Learned estimates of DFT results (not calculations):

At the ML-DFT (r2SCAN) level, Li2Sn intermetallic [Cmcm] shows a resistivity scaling figure of merit ρλ for the best axis of 14.8 ×10⁻¹⁶ Ω m². According to ML-DFT (r2SCAN), Ca2Ag3Pt2 intermetallic [Cmcm] has a resistivity scaling figure of merit ρλ for the best axis of 18.6 ×10⁻¹⁶ Ω m². According to ML-DFT (r2SCAN), La2Zn2Rh intermetallic [Cmmm] has a resistivity scaling figure of merit ρλ for the best axis of 11.9 ×10⁻¹⁶ Ω m². According to ML-DFT (r2SCAN), Gd2Fe5Al intermetallic [I4/mmm] has a resistivity scaling figure of merit ρλ for the best axis of 16.9 ×10⁻¹⁶ Ω m². According to ML-DFT (r2SCAN), Cu11Fe3Hf4La4Si10 [Pnma] has a resistivity scaling figure of merit ρλ for the best axis of 38.3 ×10⁻¹⁶ Ω m². At the ML-DFT (r2SCAN) level, Ce2Co2Mn [P4/mbm] shows a resistivity scaling figure of merit ρλ for the best axis of 15.4 ×10⁻¹⁶ Ω m². According to ML-DFT (r2SCAN), Y3RuAl3Sn2 intermetallic [P-62m] has a resistivity scaling figure of merit ρλ for the best axis of 44.3 ×10⁻¹⁶ Ω m². According to ML-DFT (r2SCAN), Sc10Ge3As3 [P-62m] has a resistivity scaling figure of merit ρλ for the best axis of 23.1 ×10⁻¹⁶ Ω m². According to ML-DFT (r2SCAN), Sr3MgSn3 [Pmmn] has a resistivity scaling figure of merit ρλ for the best axis of 68.5 ×10⁻¹⁶ Ω m². At the ML-r2SCAN+rVV10 level, aluminum telluride [P-31m] shows a resistivity scaling figure of merit ρλ for the best axis of 98 ×10⁻¹⁶ Ω m². According to ML-DFT (r2SCAN), Sc3Zn2Cu6W [Cmmm] has a resistivity scaling figure of merit ρλ for the best axis of 12.8 ×10⁻¹⁶ Ω m². At the ML-DFT (r2SCAN) level, Ba2PtSb2 [C2/m] shows a resistivity scaling figure of merit ρλ for the best axis of 23.0 ×10⁻¹⁶ Ω m². At the ML-DFT (r2SCAN) level, Rh4Ir3Al2Mn7Ca3 [P4/mbm] shows a resistivity scaling figure of merit ρλ for the best axis of 22.7 ×10⁻¹⁶ Ω m². At the ML-r2SCAN+rVV10 level, CaSr3Ir [Pmn21] shows a resistivity scaling figure of merit ρλ for the best axis of 33.9 ×10⁻¹⁶ Ω m². According to ML-DFT (r2SCAN), Ti4BiSi (titanium bismuth silicide) [P4/mcc] has a resistivity scaling figure of merit ρλ for the best axis of 16.0 ×10⁻¹⁶ Ω m². According to ML-DFT (r2SCAN), Sc7Ta6Ti2N10 (scandium tantalum titanium nitride) [C2/m] has a resistivity scaling figure of merit ρλ for the best axis of 17.2 ×10⁻¹⁶ Ω m². According to ML-DFT (r2SCAN), Zn5TiPd6 intermetallic [Immm] has a resistivity scaling figure of merit ρλ for the best axis of 11.5 ×10⁻¹⁶ Ω m². According to ML-DFT (r2SCAN), Sc2Ni3 [C2/c] has a resistivity scaling figure of merit ρλ for the best axis of 14.3 ×10⁻¹⁶ Ω m². At the ML-r2SCAN+U level, Cu2MnV3(PO4)6 [I4/mcm] shows a resistivity scaling figure of merit ρλ for the best axis of 122 ×10⁻¹⁶ Ω m². According to ML-DFT (r2SCAN), Ni3Tl2O2 [R-3m] has a resistivity scaling figure of merit ρλ for the best axis of 21.5 ×10⁻¹⁶ Ω m². According to ML-DFT (r2SCAN), Ce3Sc3IrSi2 (cerium scandium iridium silicide) [C2/m] has a resistivity scaling figure of merit ρλ for the best axis of 29.6 ×10⁻¹⁶ Ω m². At the ML-DFT (r2SCAN) level, BaMn3Co20B6Pd3 [Pmmm] shows a resistivity scaling figure of merit ρλ for the best axis of 14.7 ×10⁻¹⁶ Ω m². According to ML-DFT (r2SCAN), Mn5Al10Fe12 intermetallic [P-1] has a resistivity scaling figure of merit ρλ for the best axis of 18.3 ×10⁻¹⁶ Ω m². At the ML-DFT (r2SCAN) level, BaNiTcP2 (barium nickel technetium phosphide) [I-4m2] shows a resistivity scaling figure of merit ρλ for the best axis of 16.2 ×10⁻¹⁶ Ω m². At the ML-DFT (r2SCAN) level, MnAu2Zn8 intermetallic [Immm] shows a resistivity scaling figure of merit ρλ for the best axis of 12.4 ×10⁻¹⁶ Ω m². At the ML-DFT (r2SCAN) level, Hf3PtGa3Ge2 (hafnium platinum gallium germanide) [P-62m] shows a resistivity scaling figure of merit ρλ for the best axis of 16.4 ×10⁻¹⁶ Ω m². At the ML-DFT (r2SCAN) level, Al5Zn6Cr9Ge6Au4 [P21/c] shows a resistivity scaling figure of merit ρλ for the best axis of 23.1 ×10⁻¹⁶ Ω m². According to ML-DFT (r2SCAN), Ag6ZnGe (silver zinc germanide) [P-1] has a resistivity scaling figure of merit ρλ for the best axis of 11.9 ×10⁻¹⁶ Ω m². According to ML-DFT (r2SCAN), Tm4CuAl3 [Pmm2] has a resistivity scaling figure of merit ρλ for the best axis of 12.1 ×10⁻¹⁶ Ω m². At the ML-DFT (r2SCAN) level, Fe6ZrAl intermetallic [Cmmm] shows a resistivity scaling figure of merit ρλ for the best axis of 13.9 ×10⁻¹⁶ Ω m². According to ML-DFT (r2SCAN), Ni2Pt3Au intermetallic [P4/mmm] has a resistivity scaling figure of merit ρλ for the best axis of 6.9 ×10⁻¹⁶ Ω m². At the ML-DFT (r2SCAN) level, Hf2Pd2Al intermetallic [Immm] shows a resistivity scaling figure of merit ρλ for the best axis of 8.1 ×10⁻¹⁶ Ω m².